Machine-learning estimates for known or invented materials:

[ML-r2SCAN+rVV10] R-3m Ti5Al2C3(0001) on Fm-3m YSe(100): contact potential = 2.10 eV
[ML-r2SCAN+rVV10] CdB₂TeP₄ [I4̄2m]: cohesive energy = 3.83 eV/atom
[ML-r2SCAN+rVV10 and r2SCAN] InNSeS₃ [P1]: highest polar longitudinal frequency = 1117 cm-1
[ML-DFT-r2SCAN] Sc₂IrPd intermetallic [P4/mmm]: isochoric specific heat at 298 K = 0.240 J/(g K)